amorphous Ba2Sc2O5 on 4H-SiC
functional: ML-r2SCAN with hybrid band edges
remark: a learned potential made the glass; this method failed a lab check
electron barrier: 0.21 eV

a-Al0.9Mg0.1O0.88N0.38/Ge7Sn
functional: ML-r2SCAN with hybrid band edges
remark: a learned potential made the glass; this method failed a lab check
electron barrier: 2.66 eV

a-HfZrO4/gallium nitride
functional: ML-r2SCAN with hybrid band edges
remark: a learned potential made the glass; this method failed a lab check
electron barrier: 1.55 eV

amorphous In0.9B0.1O1.5 on GaN
functional: ML-r2SCAN with hybrid band edges
remark: a learned potential made the glass; this method failed a lab check
electron barrier: -1.40 eV